Rough figures, taken from calculations and perturbed at random

1. wurtzite ZnO, Cu atom occupying a Zn site paired with a Li_Zn substitution: approximate HSE06 (remark: Li_Zn probably holds its hole too weakly here) binding energy for E_F pinned at the conduction band's bottom -0.46 eV